Machine-learning estimates for materials that may not exist (not calculations).

We ran ML-r²SCANh on HoHf<sub>2</sub>PIrS<sub>5</sub> (space group No. 2) and found that its ρ is 7.48 g/cm^3.

We ran ML-r²SCANh on Pa<sub>2</sub>Pb<sub>3</sub>Se<sub>8</sub> (space group No. 12) and found that its ρ is 6.67 g/cm^3.